Estimates for ideal, clean interfaces

compound	theory	remark	work of separation [J/m²]
tetragonal Nb5Si3 (100)/body-centered tetragonal In (001) junction	ML-r2SCAN+rVV10	-	2.51
orthorhombic ZrPtGe (001)/hexagonal Ti (10-11) junction	ML-r2SCAN+rVV10	-	4.45
P63/mmc ScTe(10-13) on I4/mcm Co2B(110)	ML-r2SCAN+rVV10	-	3.51
tetragonal InBi (001)/orthorhombic P2O5 (100) junction	ML-r2SCAN+rVV10	this method failed a lab check: work of separation	0.21
monoclinic MoO2 (010)/trigonal SnS2 (0001) junction	ML-r2SCAN+rVV10	this method failed a lab check: work of separation	0.17
cubic MgPd (111)/stannite Ag2ZnSnS4 (001) junction	ML-r2SCAN+rVV10	this method failed a lab check: work of separation	1.59
rhombohedral As (0001)/hexagonal ZnO (0001)A junction	ML-r2SCAN+rVV10	this method failed a lab check: work of separation	0.68
hexagonal HfB2 (11-20)/tetragonal KAlF4 (001) junction	ML-r2SCAN+rVV10	this method failed a lab check: work of separation	0.61
cubic ZrRu (110)/tetragonal Ca4As2O (001) junction	ML-r2SCAN+rVV10	this method failed a lab check: work of separation	1.6
fcc Co (100)/orthorhombic Si2N2O (100) junction	ML-r2SCAN+rVV10	this method failed a lab check: work of separation	2.27
W (110)/MoC (10−11)	ML-r2SCAN+rVV10	this method has passed no lab check, and failed one on pairs that react	4.77
AuCu3-type TmIn3 (100)/cubic NaF (100) junction	ML-r2SCAN+rVV10	this method failed a lab check: work of separation	0.69
I4/mmm Ca2ZnN2(001) on Pnma TlAgTe(100)	ML-r2SCAN+rVV10	-	0.52
orthorhombic CaTiO3 (100)/monoclinic PbTi3O7 (100) junction	ML-r2SCAN+rVV10	-	1.08
trigonal Te (10-10)/rhombohedral Ba2NF (10-14) junction	ML-r2SCAN+rVV10	-	0.92
cementite-type Cr3C (011)/orthorhombic CaTiO3 (100) junction	ML-r2SCAN+rVV10	this method failed a lab check: work of separation	2.6
Fm-3m Al(110) on Pmmn Cu3Al(100)	ML-r2SCAN+rVV10	-	2.35
cubic CoSi (100)/orthorhombic NbB (010) junction	ML-r2SCAN+rVV10	-	4.18
hexagonal Zn (0001)/tetragonal Cu2CdSiTe4 (103) junction	ML-r2SCAN+rVV10	this method failed a lab check: work of separation	0.65
cubic SrTl (111)/α-Pt2Si (112) junction	ML-r2SCAN+rVV10	-	2.27
Im-3m K(110) on Fm-3m Rh(100)	ML-r2SCAN+rVV10	-	1.34
Td-TaIrTe4 (001)/tetragonal TiAl (110) junction	ML-r2SCAN+rVV10	-	1.13
tetragonal Y2BiO2 (001)/body-centered tetragonal In (001) junction	ML-r2SCAN+rVV10	-	2.17
NiAl (110)/TaN-terminated Ta2N (11−21)	ML-r2SCAN+rVV10	this method has passed no lab check, and failed one on pairs that react	3.42
Pm-3m ErMg(111) on Fm-3m HgPo(100)	ML-r2SCAN+rVV10	-	2.75
cubic YB12 (100)/cubic MgAg (100) junction	ML-r2SCAN+rVV10	-	2.53
fcc Co (111)/cubic CoSi2 (111) junction	ML-r2SCAN+rVV10	-	4.1
L12 HfIr3 (100)/hcp Lu (10-10) junction	ML-r2SCAN+rVV10	-	5.76
Y(0001) on HfO2(001) (tetragonal zirconia structure)	ML-r2SCAN+rVV10	this method failed a lab check: a work of adhesion's change between two substrates	2.2
Fm-3m InTe(110) on Fdd2 Ba3P4(100)	ML-r2SCAN+rVV10	this method failed a lab check: work of separation	0.95
cubic ScAl3 (110)/cubic FeRh (100) junction	ML-r2SCAN+rVV10	-	3.9
Ag (111)/corundum-type Al2O3 (01−12)	ML-r2SCAN+rVV10	this method failed a lab check: a work of adhesion's change between two substrates	0.82